Estimates, from a fitted model

Table. ML-estimated resistivity [μΩ cm].
LaPdP3: 152
DySi2Y: 48.2
NdSi4Ir9: 138
Na2ScPb: 138
Fe3Si0.1P0.9: 157
Mn5Si0.09P0.91B2: 144
CsRh2B2: 59
TbOs4Sb12: 236
DyCo2B2C: 52
PtC12: 41.3
Sm2Zr2Si5Ru3: 80
NaIr2Zn20: 33.5
Sc8Rh5C12: 88
I4/mmm Li(MnGe)2: 187
I4/mcm Si0.75Ge2.25Mo5: 99
Os0.04Ru0.96: 8.6
Ba3HN: 203
C2/m VBi2: 138
Im-3m Lu3Sn7: 38.0
Pm-3m Mn3Cu0.81In0.19N0.91: 133
NbAl2: 39.9
Mn2SnC2: 175
P-62m Ho6MnTe2: 170
P-62m Tm6FeTe2: 177
ErAsS: 166
Pnma Y2.85Ca0.15Ni: 212
NdFe2B2C: 88
CuSe4Ti2: 324
K(IrO3)2: 282
Hf4K2O: 73
NiPtGe: 97
NbSnAs: 236